Estimates, from a fitted model

Columns: ML-estimated specific resistance [microhm-centimetres]; ML-estimated atomic volume [Å³ per atom]; ML-estimated Debye temperature Θ_D [K]
Te5W3 is 701 25.2 136
DyCo2Sb2C is 117 16.81 313
HfSb is 82 23.3 254
Nd<sub>5</sub>Ru<sub>2</sub>B<sub>6</sub> is 125 16.43 331
Y<sub>2</sub>Co<sub>7</sub> is 77 14.57 303
FePt<sub>3</sub>Sn is 94 15.57 248
Pt5SiB2 is 45.3 12.86 240
MnMoIn is 81 16.74 319
NdCoRu<sub>2</sub> is 75 16.72 217
Al2B2SbTm is 37.9 15.98 406
Hg<sub>4</sub>Pb is 45.3 25.1 77.1
Sn<sub>6</sub>As<sub>7</sub>Rh<sub>16</sub> is 123 15.87 275
BaCo<sub>2</sub>Bi<sub>2</sub> is 109 24.8 171
Sr(HgSi)<sub>2</sub> is 54 22.3 223
Zr<sub>6</sub>AlSiMo<sub>4</sub> is 113 18.61 323
Ti<sub>11</sub>Ge<sub>8</sub> is 133 16.08 448
NbSnP is 103 18.16 356
PtNi<sub>2</sub>Si (Fm-3m) is 65 11.87 360
Eu<sub>2</sub>Li<sub>17</sub> is 33.4 24.1 238
Ce0.8La0.2Pt2Si2 is 69 17.86 265
TbPtIn<sub>3</sub> is 34.2 22.4 206
Ta<sub>2</sub>Mo<sub>2</sub>C<sub>3</sub> is 66 11.63 488
Zn4Al is 11.2 15.37 328
Nb<sub>0.83</sub>Pb<sub>0.17</sub> is 74 18.59 266
MnC0.497Si0.497 is 85 10.44 610
Tm<sub>4</sub>MgCo<sub>2</sub>Si<sub>4</sub> is 113 18.27 359
NiGeAs2 is 68 17.71 295
Ta<sub>5</sub>Se<sub>4</sub> is 247 19.17 252
Li7In3 is 22.4 18.75 284
Li2YScCo4 (No. 10) is 61 15.56 335
Ti<sub>5</sub>CuSb<sub>3</sub> (P6<sub>3</sub>/mcm) is 104 17.79 362
Nb4RhS8 is 363 17.71 352